ML estimates for real and hypothetical materials:

hexagonal LaIr3Ge2 (P6/mmm, #191)
functional: ML-r2SCAN
predicted band gap: 0.00 eV